Surrogate-model predictions

Calculations on the Ca_Zn-Mg_Zn complex in InGaZnO4 in P2/m (an ordered alloy) with ML-predicted HSE06 yield a fixed-charge binding energy for Ca_Zn(0) + Mg_Zn(0) → Ca_Zn–Mg_Zn(0) of 0.03 eV.

With estimated HSE06, we obtain for Te on the N site next to a vacancy on the Si site in β-Si3N4 in P63/m a neutral binding energy of 9.72 eV.